At the ML-r²SCAN+U level, Mn3In12Ag13HO6 in P-1 shows an average sound velocity of 2.01 km s⁻¹.
At the ML-r²SCAN level, CaSb in P4/mmm shows an average sound velocity of 2.46 km s⁻¹.
According to ML-r²SCAN+U, Nb9O17 in P-1 has an average sound velocity of 4.13 km s⁻¹.
At the ML-r²SCAN+rVV10 level, Tb6CoBi2 in P-62m shows an average sound velocity of 2.05 km s⁻¹.
According to ML-r²SCAN+U, Na3TbNb2O6 in C2/m has an average sound velocity of 4.01 km s⁻¹.
According to ML-r²SCAN, LuSc2CoNi8 in F-43m has an average sound velocity of 3.26 km s⁻¹.
According to ML-r²SCAN, LiMnAlNiBr8 in Cm has an average sound velocity of 1.74 km s⁻¹.
At the ML-r²SCAN level, Rb3NaPa4O12 in Pm-3m shows an average sound velocity of 3.34 km s⁻¹.
At the ML-r²SCAN+rVV10 level, C2H7SrO8P in P21/c shows an average sound velocity of 3.18 km s⁻¹.
At the ML-r²SCAN level, SrZrPtGe2 in P4/nmm shows an average sound velocity of 2.56 km s⁻¹.
At the ML-r²SCAN level, ScZnGe in Cmcm shows an average sound velocity of 3.45 km s⁻¹.
At the ML-r²SCAN level, Ti2SnSb3 in Pmmn shows an average sound velocity of 2.96 km s⁻¹.